Machine-learning estimates, not calculations

I41/amd YSi2(101) on Fm-3m LiBr(100)
functional: estimated r²SCAN+rVV10
remark: this method failed a lab check: work of separation
work of separation: 0.62 J/m²

I-42m Cu2HgGeS4(110) on P-4m2 HgCdTe2(100) [zincblende (110)]
functional: estimated r²SCAN+rVV10
work of separation: 0.41 J/m²

trigonal AlPO4 (0001)/trigonal Se (10-10)
functional: estimated r²SCAN+rVV10
work of separation: 0.5 J/m²

cubic RuAl (100)/rhombohedral RbHoS2 (0001)
functional: estimated r²SCAN+rVV10
remark: this method failed a lab check: work of separation
work of separation: 0.51 J/m²

R-3m Y2C(10-14) on Fm-3m NbC(100)
functional: estimated r²SCAN+rVV10
work of separation: 2.29 J/m²

Im-3m W(110) on Cmmm Nb5B6(010)
functional: estimated r²SCAN+rVV10
work of separation: 5.09 J/m²

cubic TmAu (110)/cubic PbS (110)
functional: estimated r²SCAN+rVV10
remark: this method failed a lab check: work of separation
work of separation: 1.63 J/m²

orthorhombic RuB2 (001)/tetragonal AgYTe2 (101)
functional: estimated r²SCAN+rVV10
remark: this method failed a lab check: work of separation
work of separation: 1.82 J/m²

rhombohedral RbNdSe2 (0001)/hexagonal Si3N4 (10-10)
functional: estimated r²SCAN+rVV10
work of separation: 0.75 J/m²

tetragonal TaP (001)/tetragonal K2MgH4 (001)
functional: estimated r²SCAN+rVV10
remark: this method failed a lab check: work of separation
work of separation: 0.97 J/m²

P63/mmc Os(0001) on P63/mmc LiO(0001)
functional: estimated r²SCAN+rVV10
remark: this method failed a lab check: work of separation
work of separation: 1.09 J/m²

fcc Ag (111)/cubic LaPb3 (100)
functional: estimated r²SCAN+rVV10
work of separation: 1.58 J/m²

Cr(110) on La2SiO5(100) (X1 oxyorthosilicate structure)
functional: estimated r²SCAN+rVV10
remark: this method failed a lab check: a work of adhesion's change between two substrates
work of separation: 1.41 J/m²

R-3m LiPb(10-11) on R-3m RbDyO2(0001)
functional: estimated r²SCAN+rVV10
remark: this method failed a lab check: work of separation
work of separation: 0.38 J/m²

Zn (0001) deposited on Ti-terminated Ti2GaC (0001)
functional: estimated r²SCAN+rVV10
remark: this method has passed no lab check, and failed one on pairs that react
work of separation: 3.52 J/m²

C2/c Nb2O5(100) on P3121 GaPO4(10-10)
functional: estimated r²SCAN+rVV10
work of separation: 1.02 J/m²

hexagonal AuSn (0001)/cubic LaCd (111)
functional: estimated r²SCAN+rVV10
work of separation: 3.11 J/m²

hexagonal LaZn5 (11-21)/tetragonal La2O2Te (101)
functional: estimated r²SCAN+rVV10
remark: this method failed a lab check: work of separation
work of separation: 1.08 J/m²

hcp Tl (0001)/tetragonal Ba2CaWO6 (110)
functional: estimated r²SCAN+rVV10
remark: this method failed a lab check: work of separation
work of separation: 0.62 J/m²

I4/mmm WSi2(101) on Cmcm YBO3(100)
functional: estimated r²SCAN+rVV10
remark: this method failed a lab check: work of separation
work of separation: 1.55 J/m²

P42/mnm TaO2(101) on Pmc21 AlGaN2(100) [wurtzite (11-20)]
functional: estimated r²SCAN+rVV10
remark: this method failed a lab check: work of separation
work of separation: 3.15 J/m²

monoclinic Co2Al9 (011)/hexagonal Hf (10-11)
functional: estimated r²SCAN+rVV10
work of separation: 3.72 J/m²

cubic ZrB12 (111)/trigonal TiTe2 (0001)
functional: estimated r²SCAN+rVV10
work of separation: 0.6 J/m²

Al3Sc (111) deposited on ZrN (001)
functional: estimated r²SCAN+rVV10
remark: this method has passed no lab check, and failed one on pairs that react
work of separation: 1.83 J/m²